Within ML-PBEsol, Ag7Bi8SbAs4Pd6 (P-1) is found to have an E_f of -0.1 eV/atom.

Li replacing Mg (LiMg) in olivine magnesium orthogermanate was studied in an ML model of the study of a defect (r²SCAN, against HSE06's band edges, with one trapped carrier's self-interaction removed) (remark: further charges may be stable), where its defect formation enthalpy at mid-gap E_F under the growth conditions most favourable to the defect equals 0.7 eV.

Within an ML model of the study of a defect (r²SCAN, against HSE06's band edges, with one trapped carrier's self-interaction removed), Li on Zn's site in Zn2SiO4 (R-3) (remark: further charges may be stable) is found to have a defect formation enthalpy at mid-gap E_F under the growth conditions most favourable to the defect of 0.8 eV.

Within ML-r²SCAN, Ta3VC2As2 (P3m1) is found to have an unscreened plasma frequency of 4.6 eV.

a Sc2CdTe4(111) slab (Fd-3m) was studied in ML-r²SCAN+rVV10, where its specific surface energy equals 0.6 J/m².

Within ML-HSE06, Be4GeAs2S3 (I-4m2) is found to have an estimated band gap E_g of 1.8 eV.

Within ML-r²SCAN+rVV10, SnZr2O6 (P-31m) is found to have a static dielectric constant of 26.

CdHo4S2 (Cmcm) was studied in ML-r²SCAN, where its rigidity modulus equals 38 GPa.

Within ML-r²SCAN+rVV10, Pd(111) on B-ended ScB2(0001) (aluminium diboride structure) (remark: this method failed a lab check) is found to have an ideal work of separation (W_sep) of 4.8 J/m².

a MgZn2-type Os2Gd(10-16) slab was studied in ML-r²SCAN, where its workfunction equals 3.4 eV.

a-GeTeS (atomic ratio Ge:Te:S = 44:43:13) was studied in ML-r²SCAN with HSE06's shift (remark: a learned potential made the glass; this method failed a lab check), where its estimated Tauc bandgap E_g equals 0.5 eV.

single-layer SnSe in contact with Ni(100) was studied in ML-r²SCAN+rVV10 with HSE06 band edges (remark: this method failed a lab check), where its n-SBH equals 0.5 eV.